Surrogate-model predictions for known or invented materials (not calculations):

Crystal; Space group; Method; K_0 [GPa]
CaPbTi2O6; Amm2; ML-r²SCAN+U+rVV10; 107